Estimates, from a fitted model

ML-estimated band gap [electron volts]:
scandium zinc cobalt oxide (ScZnCoO4) (R-3m): 2.60
Ga0.938In0.062As0.01Sb0.99: 0.64
Rb2Zn(TeO4)2: 3.49
Mg4Ba2Ho6S3Se12: 2.28
AlSb0.1As0.9 (F-43m): 1.93
Cu3NbS2.8Se1.2: 2.35
Bi2S0.15Te2.85Cu0.05: 0.25
TlHg2AsSe5 (P21): 1.60
Cu1.6BiZn0.25Sn0.98Se4: 0.90
lithium indium mercury sulfide (LiInHgS3): 2.51
As7O5F11: 5.11
Zn3CoSb2N6: 1.77
GeInSe: 1.01
YS2I5As2: 1.92
ErNbGeO6 (Pbcn): 4.04
GdNb2BO8: 4.47
VCr(SeO4)2: 2.17
La2MgSiO6: 5.69
iron mercury cadmium sulfide (Fe2Hg0.3Cd0.7S4): 0.82
Mg2NiS3.2O0.8: 1.15
copper gallium indium telluride (CuGa0.09In0.91Te2): 1.02
Sr3GeCl2O4: 4.84
potassium ytterbium zinc selenide (KYbZnSe3): 1.86
potassium mercury iodide (K0.03Hg0.97I) (I4/mmm): 2.33